# A fitted model's guesses for materials that may not exist (not calculations)

formula & theory & remark & valence band offset (CaHfO3 relative to LaAl0.75Sc0.25O3) [eV] \\
\hline
CaHfO3/LaAl0.75Sc0.25O3 on SrHfO3(001) & an ML model of a dielectric-dependent hybrid with spin–orbit coupling & this method failed a lab check & -0.51 \\